crystal	symmetry	functional	Debye temperature [K]
HfFe2Si	Cmcm, #63	ML-r2SCAN meta-GGA	432